Estimates for ideal, clean interfaces

{"formula": "TlCl(110) (Pm-3m) deposited on Ta3N5(001) (Cmcm)", "xc": "ML-r²SCAN+rVV10", "work of separation [J/m²]": 1}
{"formula": "PtCoO2(01-12) (R-3m) deposited on Ba2ZnAs2(110) (Ibam)", "xc": "ML-r²SCAN+rVV10", "remark": "this method failed a lab check: work of separation", "work of separation [J/m²]": 1.1}
{"formula": "TaN(100) (Fm-3m) deposited on PtS2(0001) (P-3m1)", "xc": "ML-r²SCAN+rVV10", "remark": "this method failed a lab check: work of separation", "work of separation [J/m²]": 1.6}
{"formula": "LaZn(100) (Pm-3m) deposited on La2Hf2O7(110) (Fd-3m)", "xc": "ML-r²SCAN+rVV10", "remark": "this method failed a lab check: work of separation", "work of separation [J/m²]": 1}
{"formula": "TaB2(0001) (P6/mmm) deposited on Sn(100) (I4_1/amd)", "xc": "ML-r²SCAN+rVV10", "work of separation [J/m²]": 3.2}
{"formula": "Ba(110) on a Mo2C(111) substrate", "xc": "ML-r²SCAN+rVV10", "remark": "this method has passed no lab check, and failed one on pairs that react", "work of separation [J/m²]": 1.9}
{"formula": "BaTiF6(11-20) (R-3m) deposited on MgI2(0001) (P-3m1)", "xc": "ML-r²SCAN+rVV10", "work of separation [J/m²]": 0.2}
{"formula": "KErTe2(10-14) (R-3m) deposited on Si2N2O(010) (Cmc2_1)", "xc": "ML-r²SCAN+rVV10", "work of separation [J/m²]": 1.6}